Estimates for ideal, clean interfaces

* trigonal NiTe2(0001)/rhombohedral MgCN2(01-12) stack: surrogate r2SCAN+rVV10 (remark: this method failed a lab check: work of separation) work of separation 0.3 J/m²
* cubic Co2FeAl(111)/cubic ZnS(111)B stack: surrogate r2SCAN+rVV10 (remark: this method failed a lab check: work of separation) work of separation 2.1 J/m²
* orthorhombic TiSi(001)/hexagonal Sr(10-10) stack: surrogate r2SCAN+rVV10 work of separation 1.5 J/m²
* hexagonal Ti2InN(10-10)/cubic Ni3Si(110) stack: surrogate r2SCAN+rVV10 work of separation 2.9 J/m²
* hexagonal Nb3Se4(11-20)/tetragonal RuO2(101) stack: surrogate r2SCAN+rVV10 work of separation 1 J/m²
* rhombohedral LaCuO3(10-14)/hexagonal Zr(0001) stack: surrogate r2SCAN+rVV10 work of separation 6.9 J/m²
* orthorhombic CaTiO3(010)/tetragonal CaMoO4(001) stack: surrogate r2SCAN+rVV10 work of separation 1.4 J/m²
* Fm-3m Pt(100) on Cmcm YGe(111): surrogate r2SCAN+rVV10 work of separation 4.1 J/m²
* tetragonal NbAs(001)/tetragonal BaTe3(001) stack: surrogate r2SCAN+rVV10 (remark: this method failed a lab check: work of separation) work of separation 2 J/m²
* Pnma PtSi(101) on Cmcm ScSi(111): surrogate r2SCAN+rVV10 work of separation 2.8 J/m²
* orthorhombic ScSi(010)/tetragonal PtS(112) stack: surrogate r2SCAN+rVV10 (remark: this method failed a lab check: work of separation) work of separation 2.9 J/m²
* Fm-3m Ag(110) on Pm-3m HoMg(100): surrogate r2SCAN+rVV10 work of separation 2.4 J/m²